Machine-learning estimates, not calculations

## monoclinic HfO2 (P21/c), Te_O substitution next to W on the Hf site
ML-estimated HSE06 results
binding energy (positive if they attract) (Te_O(+4) + W_Hf(+2) → Te_O–W_Hf(+6)): -1.12 eV

## corundum (Al2O3), Si on O's site next to Ti on Al's site
surrogate HSE06 results
charge-conserving binding energy for Si_O(0) + Ti_Al(+1) → Si_O–Ti_Al(+1): 1.03 eV

## 4H-SiC, Nb_C-Te_C pair
ML-HSE06 results
fixed-charge binding energy for Nb_C(-1) + Te_C(0) → Nb_C–Te_C(-1): 0.58 eV

## beta-Si3N4, one Hf atom in place of a host Si atom with Nb occupying one Si site as its nearest neighbour
ML-predicted HSE06 results
remark: shallow levels aren't counted
ε(-2/-3) − E_V: 5.45 eV

## silicon, Pd occupying one Si site immediately neighbouring Be occupying one Si site
surrogate HSE06 results
remark: shallow levels aren't counted
transition level above valence band (-1/-2): 1.09 eV

## C (Fd-3m), substitutional Zn on the C site next to Be at a site normally held by C
ML-HSE06 results
energy released by the reaction Be_C(-1) + Zn_C(0) → Be_C–Zn_C(-1): 4.28 eV

## zinc-blende InP, substitutional yttrium on the indium sublattice next to a fluorine atom at an interstitial site
ML-predicted HSE06 results
remark: shallow levels aren't counted
energy of the +1/-1 transition above the valence band top: 0.31 eV

## In2O3 (Ia-3), N atom at an interstitial site carrying total charge -1, bixbyite
ML-r2SCAN results
migration enthalpy: 1.82 eV

## quartz-type GeO2, Fe on Ge's site next to Nb on Ge's site
ML-predicted HSE06 results
remark: shallow levels aren't counted
ε(+2/+1) referenced to the valence band edge: 0.51 eV

## monoclinic Ga2O3, Be at a site normally held by Ga directly beside the B-on-Ga substitution
ML-predicted HSE06 results
complex binding energy for total charge +2: 0.25 eV

## zinc-blende ZnTe, P substituting for Te and a single Na atom replacing Zn side by side
ML-estimated HSE06 results
binding energy associated with Na_Zn(-1) + P_Te(-1) + h⁺ → Na_Zn–P_Te(-1): 0.05 eV

## anatase (TiO2), Y substituting for Ti paired with the Fe-on-Ti substitution at nearest-neighbour distance
ML-HSE06 results
complex binding energy, Fe_Ti(-1) + Y_Ti(-1) → Fe_Ti–Y_Ti(-2): -0.05 eV

## wurtzite ZnO (P63mc), Cu on Zn's site next to La on Zn's site
ML-predicted HSE06 results
binding energy (positive if they attract) (Cu_Zn(0) + La_Zn(+1) → Cu_Zn–La_Zn(+1)): 0.16 eV

## rhombohedral LaAlO3, interstitial chlorine beside an Ag_La substitution
ML-predicted HSE06 results
E_B (neutral): 2.88 eV

## hexagonal La2O3, C substituting for O paired with Ga substituting for La at nearest-neighbour distance
estimated HSE06 results
remark: shallow levels aren't counted
transition level above valence band (-2/-4): 4.88 eV

## HfZrO4 (Pc), Fe atom occupying a Hf site beside substitutional Fe on the Hf sublattice, an ordered alloy
ML-HSE06 results
remark: shallow levels aren't counted
+2/+1 transition level relative to the CBM (downward): 5.03 eV

## ZB GaAs, interstitial As atom with Te at a site normally held by As as its nearest neighbour
ML-HSE06 results
complex binding energy, Te_As(+1) + As_i(0) → Te_As–As_i(+1): 0.04 eV

## ZrO2 (P21/c), migration of interstitial aluminum, monoclinic, charge +3
ML-estimated r2SCAN results
energy barrier for diffusion (excluding formation): 2.17 eV

## zinc-blende SiGe (F-43m, #216), defect pair of substitutional tungsten on the germanium site and substitutional vanadium on the silicon site, ordered alloy
ML-HSE06 results
binding energy Eb (neutral defects, energy released on pairing): 1.09 eV

## rock-salt MgO, nearest-neighbour pair of C on the Mg sublattice and an interstitial Cr atom
ML-HSE06 results
energy lowering upon pairing, C_Mg(+2) + Cr_i(+2) → C_Mg–Cr_i(+4): -0.02 eV

## rutile SnO2, S on the O sublattice and the O vacancy on neighbouring sites
ML-HSE06 results
complex binding energy for total charge +2: 0.72 eV

## HfSiO4 (I41/amd), La on Si's site next to Mn on Si's site
ML-predicted HSE06 results
remark: shallow levels aren't counted
+1/0 charge-state transition energy above the VBM: 1.28 eV

## 2H-WSe2, 1NN complex of the Ti_W substitutional defect with substitutional Na on the W site
ML-HSE06 results
binding energy for E_F pinned at the valence band's top: 1 eV

## zinc-blende CdTe, mobile interstitial Br in charge state -1
surrogate r2SCAN results
long-range migration barrier: 0.81 eV

## LiTaO3, interstitial In carrying total charge +3, rhombohedral
estimated HSE06 results
diffusion barrier: 2.37 eV

## wurtzite BeO (P63mc), one C atom in an interstitial position directly beside substitutional B on the Be site
estimated HSE06 results
remark: shallow levels aren't counted
E(+1/0) − E_VBM: 5.24 eV

## α-quartz SiO2, Cu_Si-Ga_O pair
ML-HSE06 results
binding energy when E_F lies at mid-gap: 5.48 eV

## wurtzite GaN (P63mc), nearest-neighbour pair of substitutional In on the Ga site and a single C interstitial
surrogate HSE06 results
binding energy (attraction positive) for In_Ga(0) + C_i(-1) → In_Ga–C_i(-1): 0.07 eV

## YF3 (Pnma), interstitial S atom carrying total charge -2, orthorhombic
ML-r2SCAN results
kinetic barrier to long-range diffusion: 1.18 eV

## orthorhombic Si2N2O, La on the Si sublattice and a vacancy on the N sublattice side by side
surrogate HSE06 results
binding energy (positive if they attract) (La_Si(+1) + v_N(+1) → La_Si–v_N(+2)): 3.57 eV

## bixbyite Y2O3, O_i interstitial beside lanthanum at an yttrium site
surrogate HSE06 results
reaction energy gain for La_Y(0) + O_i(0) → La_Y–O_i(0): 0.16 eV